an ML model of a dielectric-dependent hybrid + SOC gives the β-AlIn0.5Ga0.5O3/β-AlGaO3 heterojunction, coherently strained to (−201)-oriented β-In0.25Ga1.75O3 (remark: this method failed a lab check) a CBO (β-AlGaO3 relative to β-AlIn0.5Ga0.5O3) of 0.40 eV.
ML-r2SCAN predicts that a neutral N vacancy in YGa3N4 (space group No. 186) (N-rich) has an energy of formation of 2.51 eV.
ML-HSE06 + SOC gives the In0.125Al0.875Sb/AlAs0.1875Sb0.8125 heterojunction, coherently strained to (001)-oriented GaAs0.1875Sb0.8125 (remark: this method failed a lab check) a VBO (In0.125Al0.875Sb relative to AlAs0.1875Sb0.8125) of 0.26 eV.
ML-r2SCAN+rVV10 with HSE06 band edges predicts that a film of orthorhombic BaZnF4(010) on cubic Ge(100) has a VBO (BaZnF4 relative to Ge) of -5.55 eV.
ML-r2SCAN+rVV10 predicts that KAgScBr6 (space group C2) has a CBM effective mass of 7.9 m_e.
ML-r2SCAN gives Tm2Mn2B2C(20-1) (space group No. 12) a surface energy σ of 2.16 J/m².
ML-RPBE predicts that Hf5N2(0001) (space group No. 166) has a *CO adsorption energy ΔE from RPBE of -2.85 eV.
ML-HSE06 predicts that a neutral O vacancy in La2Re3Tc3Te12O12 (space group No. 9) (O-rich) has an energy of formation of 3.63 eV.
ML-r2SCAN predicts that glassy Al2O3-MgO-SiO2 (37 mol% Al2O3 and 5.5 mol% SiO2, balance MgO) (remark: a learned potential made the glass) has a ΔEf of -3.00 eV/atom.
ML-RPBE gives the (110) surface of WRhLi (space group F-43m) an adsorption energy of atomic nitrogen at the GGA-RPBE level of -1.75 eV.
ML-r2SCAN predicts that CuPt2S4 (space group P2/m) has an isotopically pure average lattice thermal conductivity at 300 K (r2SCAN, BTE) of 10.4 W m⁻¹ K⁻¹.
ML-r2SCAN+rVV10 predicts that CsK2Sc7S12 (space group P4/mmm) has an enthalpy of formation of -2.11 eV/atom.